ML-r2SCAN gives Sr2InGaO5 (space group Imma, No. 74) an amorphous limit of the lattice thermal conductivity of 1.16 W/m·K.